Machine-learning estimates, not calculations

Formula	Symmetry	System	Method	Remark	Result
monoclinic HfO<sub>2</sub>	-	N-Sc pair (N<sub>O</sub>–Sc<sub>Hf</sub>)	ML-DFT-HSE06	shallow levels aren't counted	ε(4+/3+) − E<sub>v</sub> 0.75 eV
3C-SiC	-	vacancy-Co pair (v<sub>Si</sub>–Co<sub>i</sub>)	ML-predicted DFT-HSE06	shallow levels aren't counted	ε(2+/+) − E<sub>v</sub> 0.03 eV
diamond-cubic Ge	Fd-3m	Au on Ge's site next to interstitial Be	ML-DFT-HSE06	shallow levels aren't counted	ε(+/0) − E<sub>v</sub> 0.12 eV
wurtzite GaN	P63mc	O on N's site next to Ti on Ga's site	surrogate DFT-HSE06	shallow levels aren't counted	ε(2+/+) − E<sub>v</sub> 2.03 eV
monoclinic HfZrO<sub>4</sub>	No. 7	Na-W pair (Na<sub>Zr</sub>–W<sub>Hf</sub>), alloy in an ordered configuration	surrogate DFT-HSE06	shallow levels aren't counted	ε(2+/+) − E<sub>v</sub> 0.59 eV
bixbyite In2O3	Ia-3	Na on In's site next to Zr on In's site	estimated DFT-HSE06	shallow levels aren't counted	ε(+/0) − E<sub>v</sub> 0.43 eV
zircon (ZrSiO<sub>4</sub>)	-	Ca-vacancy pair (Ca<sub>Si</sub>–v<sub>O</sub>)	ML-predicted DFT-HSE06	shallow levels aren't counted	ε(2+/0) − E<sub>v</sub> 1.17 eV
diamond cubic Si	Fd-3m	Pt on Si's site next to interstitial Ni	surrogate DFT-HSE06	shallow levels aren't counted	ε(0/-) − E<sub>v</sub> 0.82 eV
ZnO	-	In-Te pair (In<sub>Zn</sub>–Te<sub>O</sub>)	ML-DFT-HSE06	shallow levels aren't counted	ε(2+/+) − E<sub>v</sub> 0.01 eV
rutile TiO<sub>2</sub>	-	Cl-Na pair (Cl<sub>i</sub>–Na<sub>i</sub>)	ML-DFT-HSE06	shallow levels aren't counted	ε(+/0) − E<sub>v</sub> 2.74 eV
Si2N2O	Cmc21	La on Si's site next to N on O's site	estimated DFT-HSE06	shallow levels aren't counted	ε(3+/2+) − E<sub>v</sub> 0.38 eV
β-Ga<sub>2</sub>O<sub>3</sub>	-	Nb-Re pair (Nb<sub>Ga</sub>–Re<sub>Ga</sub>)	ML-predicted DFT-HSE06	shallow levels aren't counted	ε(4+/3+) − E<sub>v</sub> 1.8 eV
bromellite (BeO)	-	C-Li pair (C<sub>Be</sub>–Li<sub>Be</sub>)	ML-estimated DFT-HSE06	shallow levels aren't counted	ε(+/-) − E<sub>v</sub> 5.69 eV
rutile SnO<sub>2</sub>	No. 136	B-Cl pair (B<sub>Sn</sub>–Cl<sub>i</sub>)	ML-predicted DFT-HSE06	shallow levels aren't counted	ε(+/0) − E<sub>v</sub> 1.06 eV
zinc-blende SiGe	-	Sn-C pair (Sn<sub>Ge</sub>–C<sub>i</sub>), alloy in an ordered configuration	surrogate DFT-HSE06	shallow levels aren't counted	ε(+/0) − E<sub>v</sub> 0.15 eV
antiferrodistortive SrTiO<sub>3</sub>	-	P-vacancy pair (P<sub>O</sub>–v<sub>Sr</sub>)	estimated DFT-HSE06	shallow levels aren't counted	ε(+/-) − E<sub>v</sub> 2.23 eV